Properties predicted by machine learning (not simulated directly).

Task: estimate the ML-r²SCAN+rVV10 result for the (110) face of cesium aluminum telluride (CsAlTe2) (No. 122).
Answer: valence band maximum below the vacuum level 4.8 eV

Task: estimate the ML-DFT (r2SCAN) result for the (30-1) face of calcium sulfide (Ca5S8) (No. 12).
Answer: valence band maximum below the vacuum level 5.0 eV